Machine-learning estimates, not calculations

1. ZnTe (F-43m), Li on Zn's site next to Li on Zn's site: ML-HSE06 hybrid DFT (remark: shallow levels aren't counted) charge-state transition level (-/2-) under the CBM 1.97 eV
2. diamond-cubic Ge (Fd-3m), F on Ge's site next to Sb on Ge's site: ML-estimated HSE06 hybrid DFT pair binding energy (energy released on pairing) for (F_Ge–Sb_Ge)^0 from F_Ge^- + Sb_Ge^+ 1.25 eV